Estimates for ideal, clean interfaces

ML-estimated r²SCAN+rVV10 gives Fm-3m TbAs(100) on P-3m1 Ba3MgNb2O9(01-11) (remark: this method failed a lab check: work of separation) a separation work of 1.9 J/m^2.
ML-estimated r²SCAN+rVV10 gives orthorhombic Pt3Ge2 (100) on top of γ-Ca2GeO4 (100) (remark: this method failed a lab check: work of separation) a separation work of 0.92 J/m^2.
ML-estimated r²SCAN+rVV10 predicts that L12 ScRh3 (111) on top of face-centered cubic aluminum (110) has a separation work of 3.77 J/m^2.
ML-estimated r²SCAN+rVV10 predicts that orthorhombic Y3Ge4 (001) on top of tetragonal Ti5Te4 (100) has a separation work of 0.74 J/m^2.
ML-estimated r²SCAN+rVV10 predicts that P63/mmc WB2(0001) on Fd-3m ZrMo2(111) has a separation work of 6.44 J/m^2.
ML-estimated r²SCAN+rVV10 gives hexagonal Pt2B (10-10) on top of full-Heusler Co2FeAl (110) a separation work of 4.01 J/m^2.
ML-estimated r²SCAN+rVV10 gives orthorhombic FeAl3Si2 (110) on top of tetragonal La2Pd2O5 (110) (remark: this method failed a lab check: work of separation) a separation work of 1.9 J/m^2.
ML-estimated r²SCAN+rVV10 gives CdI2-type palladium ditelluride (0001) on top of hexagonal ScAl3C3 (0001) (remark: this method failed a lab check: work of separation) a separation work of 1.38 J/m^2.
ML-estimated r²SCAN+rVV10 gives β-ThCl4 (101) on top of cubic potassium chloride (100) a separation work of 0.21 J/m^2.
ML-estimated r²SCAN+rVV10 gives rhombohedral Ba3As2O8 (01-15) on top of trigonal SrMg2Bi2 (10-11) a separation work of 0.75 J/m^2.
ML-estimated r²SCAN+rVV10 gives W5Si3-type pentavanadium trisilicide (110) on top of tetragonal dinickel boride (101) a separation work of 5.14 J/m^2.
ML-estimated r²SCAN+rVV10 predicts that CsCl-type TiTc (110) on top of monoclinic Nb2Se3 (10-1) has a separation work of 2.18 J/m^2.